Estimated by a model fitted to DFT

Se substituting for O beside As substituting for O in monoclinic ZrO2 was studied in surrogate HSE06, where its binding energy (positive if they attract) (As_O(+2) + Se_O(0) → As_O–Se_O(+2)) equals 1.2 eV. Within estimated HSE06, interstitial H beside substitutional Ga on the Si sublattice in α-quartz SiO2 is found to have a charge-neutral pair binding energy of 6 eV. Within estimated HSE06, interstitial Be immediately neighbouring Sn occupying one Ga site in zinc-blende GaAs is found to have an equilibrium binding energy at the valence band's top of -0.73 eV. Within ML-predicted HSE06, the Al_La-Sc_La pair in hexagonal La2O3 (P-3m1) is found to have a reaction energy gain for Al_La(0) + Sc_La(0) → Al_La–Sc_La(0) of 0.2 eV. Within estimated HSE06, the 1NN complex of one H atom in an interstitial position with one Mg atom in place of a host Ge atom in quartz-type GeO2 is found to have a binding energy with pair and constituents neutral of 4.52 eV. Within surrogate HSE06, N on O's site next to Si on O's site in corundum (Al2O3) is found to have an energy lowering upon pairing, N_O(-1) + Si_O(-1) → N_O–Si_O(-2) of -0.1 eV. Arsenic replacing an indium atom next to an yttrium atom occupying an indium site in zinc-blende InP was studied in estimated HSE06, where its binding energy of the neutral pair equals 0.22 eV. The Mo_Si-N_i complex in zircon, ZrSiO4 was studied in ML-HSE06, where its energy released by the reaction Mo_Si(0) + N_i(-1) → Mo_Si–N_i(-1) equals 1.19 eV. A single Lu atom replacing Ga paired with Te occupying one P site at nearest-neighbour distance in zinc-blende GaP was studied in estimated HSE06, where its binding energy (positive if they attract) (Fermi level at the valence band's top) equals -0.01 eV. Within estimated HSE06, substitutional selenium on the oxygen sublattice next to the oxygen vacancy in rhombohedral LaAlO3 is found to have a binding energy (Fermi level at the valence band's top) of -0.42 eV. A complex of the Hf vacancy and a Mn atom at an interstitial site in monoclinic HfO2 was studied in estimated HSE06, where its fixed-charge binding energy for v_Hf(-4) + Mn_i(+1) → v_Hf–Mn_i(-3) equals 3.42 eV. Within ML-estimated HSE06, the Sn_Ge-F_i pair in Ge-I is found to have a charge-neutral pair binding energy of -0.01 eV.